Neither calculated nor measured, every value below is a machine-learned model's estimate of what the named method would find. Some random noise has been added.

Next is the TaAl3 (relaxed from COD 4312726)/Si(001) heterointerface hosting carbon occupying one Si site (remark: an idealized interface), where surrogate r2SCAN puts the interfacial segregation energy (energy at the preferred interface site, taking the semiconductor interior as zero) at about -0.18 eV.
The value we adopt for the surrogate r2SCAN best-site segregation energy of the oxygen interstitial at an interface site in the amorphous ZrO1.71N0.19/SiGe3(001) stack (remark: an idealized interface; a learned potential made the glass) is -1.1 eV.
The surrogate r2SCAN data give the dopant segregation energy (best interface site relative to the semiconductor interior, negative if the interface is preferred) for zinc at an interstitial site in the interfacial region of La/Ge(110) (remark: an idealized interface) as about -2.84 eV.
The surrogate r2SCAN result for the interfacial segregation energy (energy at the preferred interface site, taking the semiconductor interior as zero) of the nickel interstitial at the boundary between Si(111) and a film of WP2 (relaxed from COD 1537273) (remark: an idealized interface) is -1.47 eV.
As for molybdenum at an interstitial site at the Si(111) face beneath a layer of Hf5Ge3 (remark: an idealized interface), the segregation energy with surrogate r2SCAN comes out at -3.0 eV.
The table lists the surrogate r2SCAN dopant segregation energy (best interface site relative to the semiconductor interior, negative if the interface is preferred) for interstitial hafnium at the interface of YH2 on Si(001) (remark: an idealized interface) as -1.6 eV.
